None of the values below was calculated or measured; each is a machine-learned estimate of what the named method would yield. Some random noise has been added.

Within the estimated HSE06 approximation, the total binding energy (fully separated minus clustered, neutral charge states throughout) for the vacancy-dopant cluster S2BV in Ge (Fd-3m) takes the value 4.3 eV.
Density functional theory with estimated HSE06 puts the pair stabilization energy (energy saved by combining two neutral defects into a neutral complex) for the Hf_i defect paired with Cd substituting for Si at nearest-neighbour distance in Si at about 2.2 eV.
We report the estimated HSE06 interstitial-to-cluster binding energy for the complex formed when a single Ru interstitial joins a vacancy with two Sn on neighbouring lattice sites in germanium (remark: all defects neutral) as 2.9 eV.
Checked the estimated HSE06 binding energy (separated minus paired, all defects neutral) for a defect pair in germanium with a single Si atom replacing Ge next to the Ag_Ge substitutional defect and got about -0.2 eV.
For the NSe3V complex in Si (Fd-3m), the total binding energy (neutral cluster relative to all its separate neutral parts, positive if bound) expected from estimated HSE06 is 10.6 eV.
This section concerns Ba substituting for Si next to interstitial Cl in Si (remark: all defects neutral), whose pairwise binding energy in estimated HSE06 is about 2.4 eV.
